Ti2BiI8Cl3 is characterized by an ML-estimated bulk modulus K of 15.1 GPa.
Mg$_{0.68}$Fe$_{0.32}$O displays an ML-estimated bulk modulus of 130 gigapascals.
Co$_{1.4838}$Mn$_{0.493}$Fe$_{0.9892}$O$_4$ | ML-estimated incompressibility | 157 GPa
Product: Be$_2$PtO$_4$
ML-estimated bulk modulus: 214 GPa
LuGaCu: ML-estimated volume modulus = 92 GPa
For MnSi$_2$ [P6$_2$22]: ML-estimated modulus of compression ≈ 159 GPa
The ML-estimated bulk modulus of Cr$_2$Ga at room temperature is 210 gigapascals.
% AuOBr: ML-estimated incompressibility = 38 GPa
Figure 3. Structure of Zn$_{1.92}$Ti$_{0.99}$V$_{0.05}$O$_4$, whose ML-estimated incompressibility is 193 GPa.
BeP$_2$Sr$_2$; ML-estimated bulk modulus; 55 GPa